ordered Sc0.5In0.5N (No. 194), T = 300 K by ML-r2SCAN+rVV10 -> lattice thermal conductivity κL for 100 nm grains 10 W/(m K)
La3YAl3RhO12 (No. 36), T = 300 K by ML-r2SCAN -> lattice thermal conductivity κL for 100 nm grains 2.6 W/(m K)
MgIn2Te4 (No. 82), T = 300 K by ML-r2SCAN+rVV10 -> lattice thermal conductivity κL for 100 nm grains 1.7 W/(m K)
CaY2CoNiF13 (No. 5), T = 300 K by ML-r2SCAN+U -> lattice thermal conductivity κL for 100 nm grains 1.5 W/(m K)